ML-r²SCAN+rVV10 gives AgAsSeS glass (atomic ratio Ag:As:Se:S = 42:6:5:47) (remark: a learned potential made the glass) a Young modulus of 35 GPa.
ML-r²SCAN+rVV10 predicts that amorphous Ti58Ge32La5Al5 oxide (remark: a learned potential made the glass) has a Young modulus of 96 GPa.
ML-r²SCAN+rVV10 gives Al–Si–Sr–Ba–O glass (22.8 at.% Al, 7.3 at.% Si, 6.5 at.% Sr, 4.1 at.% Ba and 59.3 at.% O) (remark: a learned potential made the glass) a Young modulus of 82 GPa.
ML-r²SCAN+rVV10 gives amorphous Si60Nb40 oxide (remark: a learned potential made the glass) a Young modulus of 58 GPa.